Machine-learning estimates, not calculations

Task: estimate the ML-predicted HSE06 result for the nearest-neighbour configuration of Ni at a site normally held by Al and the Te_N substitutional defect in wurtzite AlN.
Answer: complex binding energy with E_F at the valence band's top 1.66 eV

Q: What does ML-predicted HSE06 give for In on Al's site next to Sc on La's site in rhombohedral LaAlO3?
A: The E_B (neutral) is 0.17 eV.